ML estimates for possibly hypothetical materials.

With ML-HSE, we obtain for FeRhO$_{3}$ (R3c, No. 161) an electronic contribution to the dielectric constant of 8.0.
With ML-HSE, we obtain for Ba$_{2}$LaTaO$_{6}$ (R3, No. 146) an electronic contribution to the dielectric constant of 3.98.